{"formula": "Pb5S2Cl6", "sg": "C2/m", "xc": "ML-r²SCAN+rVV10", "estimated bandgap energy [eV]": 2.45}
{"formula": "BaTiO₃", "sg": "R3m, no. 160", "case": "H in an interstitial position (Hᵢ)", "xc": "ML-DD-RSH-CAM", "remark": "further charges may be stable", "E(+1/0) - E_VBM [eV]": 3.85}
{"formula": "(101̄2) SrPb₂BiAuS₅ surface", "sg": "P3, no. 143", "xc": "ML-r²SCAN+rVV10", "E_surf [J/m2]": 0.50}
{"formula": "Zn₀.₃₇₅Cd₀.₆₂₅S₀.₀₆₂₅Se₀.₉₃₇₅/Al₀.₅₆₂₅Ga₀.₄₃₇₅As₀.₃₁₂₅Sb₀.₆₈₇₅ interface, coherently strained to (110)-oriented GaSb", "xc": "ML-HSE06 + SOC", "remark": "this method failed a lab check", "conduction band discontinuity ΔEc (positive if higher in Al₀.₅₆₂₅Ga₀.₄₃₇₅As₀.₃₁₂₅Sb₀.₆₈₇₅) [eV]": 0.88}
{"formula": "P-62m TaN(10-11) on Pbca PdSe2(001)", "xc": "ML-r²SCAN+rVV10 with HSE06 band edges", "remark": "this method failed a lab check", "n-type SBH [eV]": 0.34}
{"formula": "amorphous Mg41B25Ti18Zr16", "xc": "ML-r2SCAN", "remark": "a learned potential made the glass", "formation energy per atom (E_form) [eV/atom]": -0.07}
{"formula": "Ni9Zn2Sn", "sg": "P4/mmm", "xc": "ML-HSE06", "estimated bandgap energy [eV]": 0.00}
{"formula": "(111) PrCoGa surface", "sg": "Cmcm, no. 63", "xc": "ML-RPBE", "RPBE-calculated nitrogen adsorption energy ΔE_N* [eV]": -0.85}
{"formula": "SrNi₂", "sg": "P3̄m1, no. 164", "xc": "ML-r²SCAN+rVV10", "bulk modulus B [GPa]": 51.3}
{"formula": "Zr₂Fe₆B₂SO₁₅", "sg": "Pnma, no. 62", "xc": "ML-r²SCAN+U", "effective mass (holes) [m0]": 10.3}
{"formula": "Hf2Nb4O3F24", "sg": "C2/c", "xc": "ML-HSE06", "optical dielectric constant": 2.35}
{"formula": "Na₃Al₃V₂S₃O₈", "sg": "Pmc2₁, no. 26", "xc": "ML-r2SCAN", "bulk modulus B [GPa]": 45.4}
{"formula": "CaGa₂O₄", "sg": "Pna2₁, no. 33", "case": "F at the O position (FO), under the most favorable growth conditions for the defect", "xc": "ML-r²SCAN with HSE06 band edges", "remark": "further charges may be stable", "defect formation enthalpy with the Fermi energy at midgap [eV]": -0.12}
{"formula": "Cs₄VMo₃(SO₄)₈", "sg": "P1̄, no. 2", "xc": "ML-r²SCAN+U", "estimated bandgap energy [eV]": 1.66}
{"formula": "amorphous Bi64Al20Ni16 oxide", "xc": "ML-r²SCAN+rVV10", "remark": "a learned potential made the glass", "ρ [g/cm³]": 7.51}
{"formula": "La₀.₁₆Se₀.₈₄ glass", "xc": "ML-r²SCAN+rVV10", "remark": "a learned potential made the glass", "Young modulus [GPa]": 20.1}